Estimated by a model fitted to DFT

| Formula | Symmetry | System | Theory | Migration barrier [eV] |
|---|---|---|---|---|
| ZrO2 | P42/nmc | Cl migration by the vacancy mechanism, tetragonal, on O's site, paired with a vacancy of O, charge +3 | ML-DFT-r2SCAN | 1.24 |